At the ML-r²SCAN level, the (114) surface plane of vanadium palladium silicide V₂Pd₈Si (space group #71) shows a surface energy of 1.69 J/m2.
According to ML-r²SCAN+rVV10, the (310) surface plane of Ti₁₂Cd₃In₃IrPd₂ (space group #82) has a surface energy of 1.88 J/m2.